Estimated by a model fitted to DFT

Compound; Functional; Remark; Interfacial work of separation [J/m^2]
Pm-3m LuMg(100) on Pnma SrHfO3(010); surrogate r²SCAN+rVV10; this method failed a lab check: work of separation; 1.9